To the reader: each result here is what a machine-learned model estimates the named functional would give, not a calculation or measurement. Some random noise has been added.

Surrogate HSE06 | P occupying one Hf site next to one Pt atom in an interstitial position in Hf0.5Zr0.5O2 in hafnia's polar orthorhombic form, with Hf and Zr in alternate (001) planes | neutral-pair binding energy (positive when the pair is more stable than its separate neutral parts) | 3.1 eV
For N at an interstitial site and the S_O substitutional defect side by side in α-quartz SiO2, we find the surrogate HSE06 binding energy (energy released when two neutral defects form a neutral pair) to be 0.8 eV.
In this work, the association energy (energy released on pairing, with all species neutral) for the Bi-on-O substitution in the first coordination shell of an extra vanadium atom between lattice sites in Sc2O3 at the surrogate HSE06 level is about 2.80 eV.
In surrogate HSE06, the defect-pair binding energy associated with a pair of adjacent defects in monoclinic ZrO2 comprising one Pd atom in place of a host Zr atom and one Pd atom in an interstitial position (remark: all defects neutral) is 5.2 eV.
The surrogate HSE06 prediction for the pairwise binding energy of a single Nb atom replacing C adjacent to a substitutional Sn atom in C (Fd-3m) (remark: all defects neutral) is about 0.1 eV.
If surrogate HSE06 is used for the Sr vacancy and a single vanadium atom replacing Ti side by side in SrTiO3, the resulting pair binding energy (neutral charge states, negative if unbound) is 2.38 eV.
Within the surrogate HSE06 approximation, the pairwise binding energy for interstitial Nb and Ag at a site normally held by Si in adjacent positions in the Si2N2O lattice (remark: all defects neutral) takes the value 8.9 eV.
[surrogate HSE06] The neutral-pair binding energy for one Zr atom in place of a host C atom in the first coordination shell of a single O interstitial in C (Fd-3m) is 2.8 eV.
Using surrogate HSE06, we find that the pair stabilization energy (energy saved by combining two neutral defects into a neutral complex) for the nearest-neighbour pair of interstitial N and substitutional P on the Ga site in GaSb (F-43m) is 1.47 eV.
Q: What is the surrogate HSE06 binding energy (separated minus paired, all defects neutral) for an interstitial B atom and P on the O sublattice in adjacent positions in the quartz-type GeO2 lattice? A: about 4.2 eV.
The surrogate HSE06 neutral binding energy (referenced to the two isolated neutral defects, positive if pairing is favoured) for orthorhombic Si2N2O with Au at a site normally held by Si sitting right next to La substituting for N is 4.0 eV.
This section concerns an extra Ta atom between lattice sites in the first coordination shell of Cl on the O sublattice in quartz-type GeO2 (remark: all defects neutral), whose pair binding energy in surrogate HSE06 is about -1.1 eV.
Property: pair dissociation energy (energy needed to split the neutral pair into isolated neutral defects); system: a single W vacancy with a single Ag atom replacing W as its nearest neighbour in bulk 2H-WSe2; surrogate HSE06 value: 0.1 eV.
The table lists the surrogate HSE06 pair binding energy for the nearest-neighbour configuration of interstitial H and the Ag_i defect in bulk 2H-WSe2 (remark: all defects neutral) as about 1.14 eV.
Checked the surrogate HSE06 pair binding energy for the 1NN complex of the Pd_Ga substitutional defect with the Ta interstitial in InGaAs2 (P-4m2) (remark: all defects neutral) and got 2.0 eV.
The surrogate HSE06 functional places the pair stabilization energy (energy saved by combining two neutral defects into a neutral complex) for the N-on-C substitution adjacent to an interstitial Zn atom in SiC (P63mc) at about 1.3 eV.
Q: What is the surrogate HSE06 pair stabilization energy (energy saved by combining two neutral defects into a neutral complex) for the nearest-neighbour configuration of a single O interstitial and Li at an interstitial site in bulk 2H-WSe2? A: 0.4 eV.
Density functional theory with surrogate HSE06 puts the pairing energy (isolated neutral defects minus neutral pair, positive if bound) for the S interstitial trapped at a vacancy left by a missing Ca atom in fluorite CaF2 at 5.9 eV.
